Q: What does ML-HSE06 give for an aluminum self-interstitial (Al_i) in CdAlAsSe (space group Pmn21, no. 31) (remark: further charges may be stable)?
A: The charge-state transition level (+1/0) referenced to the VBM is 2.03 eV.